## Sr$_3$ScTiO$_6$ in No. 167
ML-r2SCAN meta-GGA results
remark: without LO-TO splitting
highest optical phonon frequency at Γ: 622 cm^-1

## BaRaSr$_2$S$_4$O$_{16}$ in No. 2
ML-r2SCAN meta-GGA results
remark: without LO-TO splitting
highest optical phonon frequency at Γ: 1197 cm^-1

## Sr$_5$BaS$_6$ in No. 12
ML-r2SCAN+rVV10 results
remark: without LO-TO splitting
highest optical phonon frequency at Γ: 250 cm^-1

## Rb$_2$Zn$_2$Be$_2$Si$_3$O$_{11}$ in No. 7
ML-r2SCAN meta-GGA results
remark: without LO-TO splitting
highest optical phonon frequency at Γ: 1088 cm^-1